Surrogate-model predictions

film of WP2 (010) [Cmc2_1] on 6H SiC (10-10) | ML-estimated r2SCAN+rVV10 (remark: this method failed a lab check: work of separation) | work of separation W_sep 3.49 J/m²
film of Sc2C (10-10) [P-3m1] on SrRuO3 (010) [Pnma] | ML-estimated r2SCAN+rVV10 | work of separation W_sep 4.75 J/m²
film of LaPd3 (111) [Pm-3m] on HfTe2 (0001) [P-3m1] | ML-estimated r2SCAN+rVV10 | work of separation W_sep 1.14 J/m²
film of YF3 (010) [Pnma] on KCl (100) [Fm-3m] | ML-estimated r2SCAN+rVV10 | work of separation W_sep 0.29 J/m²
film of Mo (110) [Im-3m] on CuAu (001) [P4/mmm] | ML-estimated r2SCAN+rVV10 | work of separation W_sep 4.15 J/m²
film of V3Ge (110) [Pm-3n] on CuInSe2 (110) [I-42d] | ML-estimated r2SCAN+rVV10 (remark: this method failed a lab check: work of separation) | work of separation W_sep 2.84 J/m²
film of PtSn (10-10) [P6_3/mmc] on Bi2GeO5 (110) [Cmc2_1] | ML-estimated r2SCAN+rVV10 (remark: this method failed a lab check: work of separation) | work of separation W_sep 1.29 J/m²
P63/mmc Hf2S(0001) on Cmcm InI(001) | ML-estimated r2SCAN+rVV10 (remark: this method failed a lab check: work of separation) | work of separation W_sep 1.65 J/m²
film of LaRh2 (111) [Fd-3m] on Ni3N (0001) [P6_322] | ML-estimated r2SCAN+rVV10 | work of separation W_sep 3.39 J/m²
Pnnm CaBr2(010) on P4mm PbTiO3(210) | ML-estimated r2SCAN+rVV10 | work of separation W_sep 0.85 J/m²
film of OsAl2 (001) [I4/mmm] on CuInTe2 (001) [I-42d] | ML-estimated r2SCAN+rVV10 | work of separation W_sep 1.5 J/m²
film of MoS2 (0001) [R3m] on PbTe (111) [Fm-3m] | ML-estimated r2SCAN+rVV10 | work of separation W_sep 0.28 J/m²